ML-r²SCAN predicts that Ag5Ge in Cmmm has a reflectance at 550 nm of 71.8 %. ML-r²SCAN predicts that HoNi2B2C in P312, #149 has a reflectance at 550 nm of 49.4 %. ML-r²SCAN predicts that LaNiSi2 in Cmcm, #63 has a reflectance at 550 nm of 48.0 %. ML-r²SCAN predicts that Al3Fe12BTe4 in P4mm, #99 has a reflectance at 550 nm of 50.0 %. ML-r²SCAN predicts that Ni3Zn in I4/mmm, #139 has a reflectance at 550 nm of 66.4 %. ML-r²SCAN predicts that Sc2Mg2CuAgGa2 in P-4m2 has a reflectance at 550 nm of 46.5 %. ML-r²SCAN predicts that Sc4Rh3Ir in I4/mmm, #139 has a reflectance at 550 nm of 47.1 %. ML-r²SCAN gives Ca2ZnAg3 in P63/mmc, #194 a reflectance at 550 nm of 75.7 %. ML-r²SCAN predicts that Sc5ZnNi2Pt2 in Cm has a reflectance at 550 nm of 48.7 %. ML-r2SCAN+rVV10 gives In4C2F3 in P-3m1, #164 a reflectance at 550 nm of 22.8 %. ML-r²SCAN predicts that LaAg3 in R-3m, #166 has a reflectance at 550 nm of 61.3 %. ML-r²SCAN predicts that FeNi5Au2 in I4/mmm has a reflectance at 550 nm of 67.6 %. ML-r2SCAN+rVV10 gives ScAuBi in F-43m, #216 a reflectance at 550 nm of 47.1 %. ML-r²SCAN predicts that Cu4AgAu7 in P-1, #2 has a reflectance at 550 nm of 60.5 %. ML-r²SCAN gives SrIrPtAu2 in P4/nmm a reflectance at 550 nm of 55.5 %. ML-r²SCAN gives Y5CuSe4 in C2/m, #12 a reflectance at 550 nm of 35.3 %. ML-r²SCAN gives Al2CrMn3 in R-3m, #166 a reflectance at 550 nm of 52.9 %. ML-r²SCAN gives YSn3Si2 in C2/m, #12 a reflectance at 550 nm of 60.5 %. ML-r²SCAN predicts that Nb3C2As in P63/mmc, #194 has a reflectance at 550 nm of 63.0 %. ML-r²SCAN gives Ni5RhSi6 in Cmmm a reflectance at 550 nm of 51.0 %. ML-r²SCAN gives LaPd2Al5 in Immm, #71 a reflectance at 550 nm of 58.1 %. ML-r²SCAN gives Sr3Pt2Au2Ga4 in Immm, #71 a reflectance at 550 nm of 58.1 %. ML-r²SCAN gives Zn7Al5 in C2/m, #12 a reflectance at 550 nm of 85.4 %. ML-r²SCAN predicts that LiSc8Zn12Cu3 in Fmmm, #69 has a reflectance at 550 nm of 53.5 %. ML-r²SCAN predicts that Ca5PdPt4 in I4/m, #87 has a reflectance at 550 nm of 66.2 %. ML-r²SCAN predicts that Sc6In23Au in C2, #5 has a reflectance at 550 nm of 71.9 %. ML-r²SCAN predicts that Hf4Au5Zn in P4/mmm, #123 has a reflectance at 550 nm of 50.2 %. ML-r²SCAN gives Ca3Pd2Sb3 in Cmcm, #63 a reflectance at 550 nm of 42.4 %. ML-r²SCAN gives Y3MgZn9Ag3 in C222, #21 a reflectance at 550 nm of 58.6 %. ML-r²SCAN predicts that Zr3Ru4Au in P4/mmm, #123 has a reflectance at 550 nm of 51.9 %. ML-r²SCAN predicts that LaIrMg in P63/mmc, #194 has a reflectance at 550 nm of 53.8 %. ML-r²SCAN predicts that Cu5Au12Al2 in Immm, #71 has a reflectance at 550 nm of 67.1 %.